Surrogate-model predictions

Within ML-HSE06, vacancy-mediated Li_Ga (V_Ga partner), q = -5 in GaN (wurtzite) is found to have a migration barrier of 1.92 eV.